Surrogate-model predictions

cubic YbHg(110)/hexagonal WB2(10-12)
functional: surrogate r²SCAN+rVV10
work per unit area to separate the interface into two free surfaces: 2.46 J/m2

Pm-3m TiRe(100) on Im-3m Mo(100)
functional: surrogate r²SCAN+rVV10
work per unit area to separate the interface into two free surfaces: 8.71 J/m2

Pnma Sb2Se3(100) on Fm-3m Na2Se(110)
functional: surrogate r²SCAN+rVV10
work per unit area to separate the interface into two free surfaces: 0.3 J/m2

tetragonal NbRu(101)/cubic ScPdSb(100)
functional: surrogate r²SCAN+rVV10
remark: this method failed a lab check: work of separation
work per unit area to separate the interface into two free surfaces: 2.52 J/m2